Ca2GeN2(01-12) slab in P-3m1, no. 164 by ML-r²SCAN -> WF 2.8 eV
Ge/In0.1875Ga0.8125As0.375Sb0.625 on a (110) InP substrate by ML-HSE06 + spin-orbit coupling (remark: this method failed a lab check) -> valence band lineup (Ge measured from In0.1875Ga0.8125As0.375Sb0.625) 0.1 eV
Ba5Sc2Te3Ir2O17 in P3_1, no. 144 by ML-r²SCAN -> shear modulus 52 GPa
VPSe3S in C2/m, no. 12 by ML-r2SCAN+rVV10 and PBEsol+U -> total (electronic + ionic) dielectric constant 12
P-4m2 AlInP2(100) [zincblende (110)] on Fm-3m BaSe(100) by ML-r2SCAN+rVV10 with HSE06 band edges -> valence band lineup (AlInP2 measured from BaSe) 0.5 eV
interface between Mo(110) and α-silicon nitride-type Si3N4(10−10) by ML-r2SCAN+rVV10 (remark: this method failed a lab check) -> interfacial cleavage energy 3.3 J/m2
rhombohedral MgTiO3(0001)/rhombohedral Al2O3(0001) heterostructure, coincidence cell 2 by ML-r2SCAN+rVV10 with HSE06 band edges -> valence band lineup (MgTiO3 measured from Al2O3) -0.6 eV
HfLa on a-HfO2 by ML-r²SCAN (remark: a learned potential made the glass) -> unrelaxed W_ad 3.0 J/m2
In0.25Ga0.75As/AlAs on a (001) AlSb substrate by ML-HSE06 + spin-orbit coupling (remark: this method failed a lab check) -> conduction band lineup (AlAs measured from In0.25Ga0.75As) 0.7 eV
ordered Ba1.5Ca1.5Li4P4 in Cc, no. 9 by ML-DD-r2SCANH with spin-orbit coupling -> estimated band gap E_g 1.4 eV
ordered Zr0.75Ti0.25Cu(103) slab in P4/mmm, no. 123 by ML-r²SCAN -> WF 3.9 eV
Ba2Na4Tl3Sn4Sb2 in R3m, no. 160 by ML-r2SCAN+rVV10 -> estimated band gap E_g 0.0 eV